{"formula": "Ga3Ir2Ni", "sg": "P4/mmm, #123", "xc": "ML-DFT-r2SCAN", "Drude plasma energy ħΩ_p [eV]": 5.04}
{"formula": "B16Bi2Mo2Ta5Ti2 (0001)", "sg": "R-3m, #166", "xc": "ML-DFT-r2SCAN", "r²SCAN adsorption energy of F [eV]": 0.57}
{"formula": "Ni5O6Te7Tm2", "sg": "Cmcm, #63", "xc": "ML-DFT-r2SCAN", "remark": "4f levels left out", "estimated band gap [eV]": 0.00}
{"formula": "rhombohedral PdCoO2(01-12)/cubic KMgF3(100) interface", "xc": "ML-r2SCAN+rVV10 with HSE06 band edges", "remark": "this method failed a lab check", "n-type barrier height [eV]": 4.59}
{"formula": "CoSSb (101)", "sg": "Pnma, #62", "xc": "ML-r2SCAN+rVV10", "surface energy [J/m^2]": 1.07}
{"formula": "AlMgSe4Y", "sg": "Imma, #74", "case": "H_i, in the growth regime where the defect forms most readily", "xc": "ML-r2SCAN+rVV10 with HSE06 band edges", "remark": "further charges may be stable", "defect formation energy at mid-gap [eV]": 0.96}
{"formula": "AlC2Pa", "sg": "P4/nmm, #129", "xc": "ML-DFT-r2SCAN", "incompressibility [GPa]": 194}
{"formula": "amorphous Si41C55H4 at 2.428 g/cm³", "xc": "ML-DFT-r2SCAN", "remark": "a learned potential made the glass", "static dielectric constant": 10.8}
{"formula": "La3N8Ta3", "sg": "P4/mmm, #123", "xc": "ML-DFT-r2SCAN", "G-modulus [GPa]": 102}
{"formula": "tetragonal LuVO4(100)/tetragonal CdSiAs2(110)", "xc": "ML-r2SCAN+rVV10", "remark": "this method failed a lab check", "ideal work of separation (W_sep) [J/m^2]": 0.75}
{"formula": "chloraluminite (AlCl3·6H2O)", "xc": "ML-r2SCAN+rVV10", "hole eff. mass [mₑ]": 7.5}
{"formula": "Al3Mg3N5", "sg": "C2/c, #15", "xc": "ML-G0W0 with spin-orbit coupling", "estimated band gap [eV]": 4.29}